Cu3Ga2Al9O18 (space group P-1) by ML-hybrid DFT (HSE06) -> electronic part of the relative permittivity (εel) 3.47
rhombohedral ZnMo2O7 (space group R-3, No. 148) by ML-DFT (r2SCAN) -> electronic part of the relative permittivity (εel) 3.24
orthorhombic AsB3O6 (space group Immm, No. 71) by ML-r²SCANh -> electronic part of the relative permittivity (εel) 2.84
tetragonal AgCu2AsS4 (space group I-42m, No. 121) by ML-DFT (r2SCAN) -> optical dielectric constant calculated with r2SCAN 11.9
La2BiVO6 (space group P21/c) by ML-r²SCAN+U and HSE06 -> electronic part of the relative permittivity (εel) 5.16
LaGd3V4O16 (space group C222) by ML-hybrid DFT (HSE06) -> electronic part of the relative permittivity (εel) 3.79
triclinic SrSc2TiTl6Pt3S12 (space group P-1, No. 2) by ML-hybrid DFT (HSE06) -> electronic part of the relative permittivity (εel) 9.0
Na3In3RhO8 (space group Pca21) by ML-hybrid DFT (HSE06) -> electronic part of the relative permittivity (εel) 4.04
RbSb3O8 (space group C2/c) by ML-DFT (r2SCAN) -> optical dielectric constant calculated with r2SCAN 3.31
trigonal TlGaBrCl3 (space group P-3c1, No. 165) by ML-HSE06, on the structure from r²SCAN+rVV10 -> ion-clamped dielectric constant from the HSE06 hybrid functional 3.17
orthorhombic Rb2MnI4 (space group Pnma, No. 62) by ML-r²SCAN+U+rVV10 and HSE06 -> electronic part of the relative permittivity (εel) 3.12
monoclinic Al3CdInGa2Sb8 (space group Cc, No. 9) by ML-r²SCAN and r²SCAN+rVV10 -> electronic part of the relative permittivity (εel) 14.4
KCo4O9 (space group P4/n) by ML-hybrid DFT (HSE06) -> electronic part of the relative permittivity (εel) 5.47
Ag2GeTe2O (space group P-1) by ML-r²SCAN and r²SCAN+rVV10 -> electronic part of the relative permittivity (εel) 10.1
rhombohedral Ge24N31H (space group R3m, No. 160) by ML-DFT (r2SCAN) -> electronic part of the relative permittivity (εel) 5.61
Li2FeSiO4 (space group Cmc21) by ML-r²SCAN+U and HSE06 -> electronic part of the relative permittivity (εel) 2.89
monoclinic Rb2CdP2O7 (space group C2/c, No. 15) by ML-hybrid DFT (HSE06) -> electronic part of the relative permittivity (εel) 2.54
tetragonal Gd2Pd2O5 (space group P42/m, No. 84) by ML-DFT (r2SCAN) -> optical dielectric constant calculated with r2SCAN 6.66
hexagonal Sr3BPN2O6 (space group P63/mmc, No. 194) by ML-DFT (r2SCAN) -> electronic part of the relative permittivity (εel) 2.90
rhombohedral VGaMo3S4O4 (space group R3m, No. 160) by ML-DFT (r2SCAN) -> electronic part of the relative permittivity (εel) 10.0
rhombohedral barium aluminum tantalate (Ba2AlTaO6) (space group R-3m, No. 166) by ML-r²SCANh -> electronic part of the relative permittivity (εel) 3.95
triclinic LiHgI3 (space group P1, No. 1) by ML-DFT (r2SCAN) -> optical dielectric constant calculated with r2SCAN 4.41
tetragonal Mn7SiO16 (space group I4/mmm, No. 139) by ML-hybrid DFT (HSE06) -> electronic part of the relative permittivity (εel) 7.53
cubic H9NS3 (space group Pm-3m, No. 221) by ML-hybrid DFT (HSE06) -> electronic part of the relative permittivity (εel) 3.01